Sr6Y2Te3 (C2/m) | ML-HSE06 | predicted band-gap energy 0.0 eV
Ba3Ca2Al5In5Te20 (P4/mnc) | ML-HSE06 | predicted band-gap energy 1.9 eV
Ca2InSb (Cmcm) | ML-HSE06 | predicted band-gap energy 0.0 eV
K2Ba2Se3 (I4cm) | an ML model of an optimally tuned hybrid with spin-orbit coupling | predicted band-gap energy 3.6 eV